Surrogate-model predictions for known or invented materials:

With ML-r²SCAN, we obtain for a largely disordered La3Cr electrode on amorphous Al2O3, with 4.5 O/nm² at the interface (remark: a learned potential made the glass) a unrelaxed work of separation of 3.28 J/m².

With ML-r²SCAN, we obtain for a Sb3Ti electrode on amorphous SiO2 (remark: a learned potential made the glass) a unrelaxed work of separation of 0.08 J/m².

Calculations on a largely disordered CuHf electrode on amorphous ZrO2 with ML-r²SCAN (remark: a learned potential made the glass) yield a unrelaxed work of separation of 4.25 J/m².

With ML-r²SCAN, we obtain for an Ir3Rh electrode on amorphous HfO2, with 4.5 O/nm² at the interface (remark: a learned potential made the glass) a unrelaxed work of separation of 2.03 J/m².

Calculations on RhHf on amorphous Al2O3 with ML-r²SCAN (remark: a learned potential made the glass) yield a unrelaxed work of separation of 2.94 J/m².

Calculations on a crystalline AuPt electrode on amorphous HfO2, with 7 O/nm² at the interface with ML-r²SCAN (remark: a learned potential made the glass) yield a unrelaxed work of separation of 2.20 J/m².

Calculations on La3Au on amorphous ZrO2 with ML-r²SCAN (remark: a learned potential made the glass) yield a unrelaxed work of separation of 3.77 J/m².

With ML-r²SCAN, we obtain for a CoSb electrode on amorphous HfSiO4 (remark: a learned potential made the glass) a unrelaxed work of separation of 0.05 J/m².

Calculations on a crystalline V3HfN4 electrode on amorphous HfO2 with ML-r²SCAN (remark: a learned potential made the glass) yield a unrelaxed work of separation of 2.00 J/m².

Calculations on a RhZn electrode on amorphous ZrO2 with ML-r²SCAN (remark: a learned potential made the glass) yield a unrelaxed work of separation of 1.28 J/m².

Calculations on crystalline RhWN2 on amorphous ZrO2 with ML-r²SCAN (remark: a learned potential made the glass) yield a unrelaxed work of separation of 2.24 J/m².

Calculations on a CaY electrode on amorphous ZrO2 with ML-r²SCAN (remark: a learned potential made the glass) yield a unrelaxed work of separation of 4.06 J/m².

With ML-r²SCAN, we obtain for a Fe3Mg electrode on amorphous Al2O3, with 7 O/nm² at the interface (remark: a learned potential made the glass) a unrelaxed work of separation of 2.65 J/m².

With ML-r²SCAN, we obtain for a largely disordered Au3Cr electrode on amorphous ZrO2, with 2 O/nm² at the interface (remark: a learned potential made the glass) a unrelaxed work of separation of 2.15 J/m².

With ML-r²SCAN, we obtain for Ba3Mo on amorphous Al2O3 (remark: a learned potential made the glass) a unrelaxed work of separation of 2.42 J/m².

With ML-r²SCAN, we obtain for a Mg3Al electrode on amorphous Al2O3 (remark: a learned potential made the glass) a unrelaxed work of separation of 1.63 J/m².

Calculations on a crystalline Ta3Fe electrode on amorphous HfO2, with 2 O/nm² at the interface with ML-r²SCAN (remark: a learned potential made the glass) yield a unrelaxed work of separation of 3.43 J/m².

With ML-r²SCAN, we obtain for a Hf3Ti electrode on amorphous HfSiO4 (remark: a learned potential made the glass) a unrelaxed work of separation of 3.20 J/m².

Calculations on a crystalline WZrC2 electrode on amorphous Al2O3 with ML-r²SCAN (remark: a learned potential made the glass) yield a unrelaxed work of separation of 1.44 J/m².

With ML-r²SCAN, we obtain for a PtNb electrode on amorphous ZrO2 (remark: a learned potential made the glass) a unrelaxed work of separation of 3.13 J/m².

Calculations on an YTa electrode on amorphous ZrO2 with ML-r²SCAN (remark: a learned potential made the glass) yield a unrelaxed work of separation of 4.08 J/m².

Calculations on a Re3Hf electrode on amorphous Al2O3, with 2 O/nm² at the interface with ML-r²SCAN (remark: a learned potential made the glass) yield a unrelaxed work of separation of 2.89 J/m².

With ML-r²SCAN, we obtain for a Zn3Sr electrode on amorphous ZrO2 (remark: a learned potential made the glass) a unrelaxed work of separation of 2.05 J/m².

Calculations on a Pb3Ti electrode on amorphous Al2O3 with ML-r²SCAN (remark: a learned potential made the glass) yield a unrelaxed work of separation of 0.43 J/m².